junction between CaSnxTi1−xO3 (x = 0.25) and BaTiO3 on SrTiO3(001)
functional: an ML model of a dielectric-dependent hybrid+SOC
remark: this method failed a lab check
ΔEv (CaSn0.25Ti0.75O3 relative to BaTiO3): -0.60 eV

gallium(III) sulfide (Ga2S3) (Imm2), Cl dopant on a S site (Cl_S), in the growth that favours it most
functional: ML-r2SCAN with HSE06 band edges
remark: further charges may be stable
defect formation energy at mid-gap: 0.63 eV

a-SiO2/(La,V)Ox/a-HfO2 (La:V = 50:50 in the interlayer)
functional: ML-r2SCAN
remark: a learned potential made the glass; this method failed a lab check; the HfO2 is largely crystalline
Vt shift: -0.386 V

amorphous Si52Co34Mg14 oxide
functional: ML-r2SCAN
remark: a learned potential made the glass
formation energy: -2.67 eV/atom